{"formula": "Bi(0001) on Si-terminated Mo₃Si(110) (A15 type)", "xc": "ML-r2SCAN+rVV10", "remark": "this method failed a lab check", "work of separation [J/m²]": 1.09}
{"formula": "RuAl(110) on Al-terminated AlB₂(101̄4) (aluminium diboride type)", "xc": "ML-r2SCAN+rVV10", "remark": "this method failed a lab check", "work of separation [J/m²]": 3.45}
{"formula": "Os(0001) on BeAl₂O₄(101) (olivine type)", "xc": "ML-r2SCAN+rVV10", "remark": "this method failed a lab check", "work of separation [J/m²]": 1.43}
{"formula": "Tl(0001) on YAlO3(010) (orthorhombic perovskite structure)", "xc": "ML-r2SCAN+rVV10", "remark": "this method failed a lab check", "work of separation [J/m²]": 1.22}
{"formula": "Pd(111) on ZrN(110) (rock salt type)", "xc": "ML-r2SCAN+rVV10", "remark": "this method failed a lab check", "work of separation [J/m²]": 3.86}
{"formula": "Na(110) on Nb₂C(0001) (anti-CdI2 type)", "xc": "ML-r2SCAN+rVV10", "remark": "this method failed a lab check", "work of separation [J/m²]": 1.44}
{"formula": "CuPd(110) on SiC(112̄0) (4H structure)", "xc": "ML-r2SCAN+rVV10", "remark": "this method failed a lab check", "work of separation [J/m²]": 2.99}
{"formula": "La(111) on BaO(001) (rock salt type)", "xc": "ML-r2SCAN+rVV10", "remark": "this method failed a lab check", "work of separation [J/m²]": 1.00}
{"formula": "Hf(0001) on TaB(111) (CrB type)", "xc": "ML-r2SCAN+rVV10", "remark": "this method failed a lab check", "work of separation [J/m²]": 4.63}
{"formula": "Pt(001) on TaN(101̄0) (tungsten carbide structure)", "xc": "ML-r2SCAN+rVV10", "remark": "this method failed a lab check", "work of separation [J/m²]": 2.78}
{"formula": "Ag(111) on PbWO₄(001) (scheelite type)", "xc": "ML-r2SCAN+rVV10", "remark": "this method failed a lab check", "work of separation [J/m²]": 0.53}
{"formula": "Bi(0001) on Ti-terminated Ti₅Si₃(0001) (Mn5Si3 type)", "xc": "ML-r2SCAN+rVV10", "remark": "this method failed a lab check", "work of separation [J/m²]": 1.72}
{"formula": "Sn(100) on Sb₂O₃(100) (valentinite type)", "xc": "ML-r2SCAN+rVV10", "remark": "this method failed a lab check", "work of separation [J/m²]": 0.23}
{"formula": "Al(111) on Mo-terminated SrMoO₃(001) (cubic perovskite type)", "xc": "ML-r2SCAN+rVV10", "remark": "this method failed a lab check", "work of separation [J/m²]": 1.88}
{"formula": "CuZn(110) on KBr(110) (rock salt type)", "xc": "ML-r2SCAN+rVV10", "remark": "this method failed a lab check", "work of separation [J/m²]": 0.36}
{"formula": "La(001) on ZrN(001) (rock salt structure)", "xc": "ML-r2SCAN+rVV10", "remark": "this method failed a lab check", "work of separation [J/m²]": 1.84}
{"formula": "Pb(001) on TiO₂(100) (rutile structure)", "xc": "ML-r2SCAN+rVV10", "remark": "this method failed a lab check", "work of separation [J/m²]": 0.41}
{"formula": "Pt₃Sn(111) on Ta₃N₅(110) (pseudobrookite type)", "xc": "ML-r2SCAN+rVV10", "remark": "this method failed a lab check", "work of separation [J/m²]": 1.56}
{"formula": "Os(0001) on N-terminated TaN(101̄2) (tungsten carbide structure)", "xc": "ML-r2SCAN+rVV10", "remark": "this method failed a lab check", "work of separation [J/m²]": 2.93}
{"formula": "Y(0001) on ZrSi₂(001) (C49 type)", "xc": "ML-r2SCAN+rVV10", "remark": "this method failed a lab check", "work of separation [J/m²]": 3.09}
{"formula": "CuAu(101) on HfC(110) (rock salt type)", "xc": "ML-r2SCAN+rVV10", "remark": "this method failed a lab check", "work of separation [J/m²]": 3.28}
{"formula": "Os(0001) on WO₂(100) (tugarinovite type)", "xc": "ML-r2SCAN+rVV10", "remark": "this method failed a lab check", "work of separation [J/m²]": 2.35}
{"formula": "Al₃Sc(111) on IrSi(011) (MnP type)", "xc": "ML-r2SCAN+rVV10", "remark": "this method failed a lab check", "work of separation [J/m²]": 2.89}
{"formula": "Cu(001) on Pt₂Si(100) (ThH2 type)", "xc": "ML-r2SCAN+rVV10", "remark": "this method failed a lab check", "work of separation [J/m²]": 3.22}